Estimates for ideal, clean interfaces

crystal & method & remark & work of separation [J m-2] \\
\hline
AlB2 (10-11) (P6/mmm)/Al (111) (Fm-3m) & surrogate r²SCAN+rVV10 & - & 1.8 \\
Pm-3m TmIn3(110) on P4/nmm InBi(001) & surrogate r²SCAN+rVV10 & - & 1 \\
PtGe2 (110) (Pnnm)/InAs (100) (F-43m) & surrogate r²SCAN+rVV10 & this method failed a lab check: work of separation & 1.5 \\
Cu3Au (111) coating on wurtzite-structured BeO (10−10) & surrogate r²SCAN+rVV10 & this method failed a lab check: a work of adhesion's change between two substrates & 0.6 \\
Pnma Ru2Si(100) on Fd-3m ZrW2(100) & surrogate r²SCAN+rVV10 & - & 6.1 \\
Si (111) (Fd-3m)/CaO2 (001) (I4/mmm) & surrogate r²SCAN+rVV10 & - & 4.7 \\
SrPd5 (10-10) (P6/mmm)/NdCd (100) (Pm-3m) & surrogate r²SCAN+rVV10 & - & 4.1 \\
I41md TaAs(001) on R-3m Ba2PCl(0001) & surrogate r²SCAN+rVV10 & this method failed a lab check: work of separation & 0.9 \\
Cr2AlC (0001) (P6_3/mmc)/GdVO4 (100) (I4_1/amd) & surrogate r²SCAN+rVV10 & this method failed a lab check: work of separation & 1.8 \\
ZrRu (111) (Pm-3m)/ZrNi3 (0001) (P6_3/mmc) & surrogate r²SCAN+rVV10 & - & 4.1 \\
Pt3Ge (112) (I4/mcm)/NbTe4 (110) (P4/mcc) & surrogate r²SCAN+rVV10 & - & 1.5 \\
Ti3AlC2 (0001) (P6_3/mmc)/GaTe (20-1) (C2/m) & surrogate r²SCAN+rVV10 & this method failed a lab check: work of separation & 1.7 \\
NiMnSb (110) (F-43m)/4H SiC (0001)A & surrogate r²SCAN+rVV10 & this method failed a lab check: work of separation & 3.1 \\
CdCN2 (01-12) (R-3m)/Sb2TeSe2 (0001) (R3m) & surrogate r²SCAN+rVV10 & - & 0.4 \\
P-4m2 Ga2AsP(100) [zincblende (110)] on I4/mmm Sm2O2Te(101) & surrogate r²SCAN+rVV10 & - & 0.7 \\
F-43m ZnS(110) on Pnma YAlO3(100) & surrogate r²SCAN+rVV10 & - & 1.4 \\